Surrogate-model predictions for materials that may not exist (not first-principles results):

- GeSi2W2 [Pmmn]: ML-r²SCAN heat of formation -0.11 eV atom⁻¹
- BCo15P15V [Cm]: ML-r²SCAN heat of formation -0.49 eV atom⁻¹
- In2TaTe6V [P3m1]: ML-r2SCAN+rVV10 heat of formation -0.36 eV atom⁻¹
- Bi3O2S3 [P2/m]: ML-r2SCAN+rVV10 heat of formation -0.81 eV atom⁻¹
- CuPd [Pm-3m]: ML-r2SCAN+rVV10 heat of formation -0.12 eV atom⁻¹
- AcK2N4Re [I-4]: ML-r²SCAN heat of formation -0.72 eV atom⁻¹
- As4Nb2PdRu [I4/mmm]: ML-r2SCAN+rVV10 heat of formation -0.43 eV atom⁻¹
- As4C3Y6 [P-31m]: ML-r²SCAN heat of formation -1.09 eV atom⁻¹
- Bi2MgO5 [I4/mmm]: ML-r2SCAN+U+rVV10 heat of formation -1.41 eV atom⁻¹
- Bi10Ca3La2Ni6Pt4 [P21/m]: ML-r²SCAN heat of formation -0.54 eV atom⁻¹
- Pd4Au2Al [P1]: ML-r²SCAN heat of formation -0.38 eV atom⁻¹
- Ca2H2KN [P21/c]: ML-r2SCAN+rVV10 heat of formation -0.62 eV atom⁻¹
- hexagonal gadolinium indate: ML-r2SCANh heat of formation -2.81 eV atom⁻¹
- Au2GaMg2O6Y [P21/c]: ML-r²SCAN heat of formation -2.25 eV atom⁻¹
- HfLa4O10Pt [P3221]: ML-r²SCAN heat of formation -3.20 eV atom⁻¹
- Ag2MnSSe3 [Pc]: ML-r2SCAN+rVV10 heat of formation -0.29 eV atom⁻¹